Machine-learning estimates, not calculations

Formula, System, Theory, Remark, Result
4H-CSi, Si self-interstitial adjacent to an As-for-Si substitution (Si_i–As_Si), ML-HSE06, shallow levels aren't counted, (-/0) charge transition level above the VBM 2.52 eV
baddeleyite-type HfO2, C interstitial adjacent to a Mo-for-Hf substitution (C_i–Mo_Hf), estimated HSE06, -, Eb (isolated defects minus complex) for Mo_Hf^+ + C_i^+ ⇌ (Mo_Hf–C_i)^2+ 0.58 eV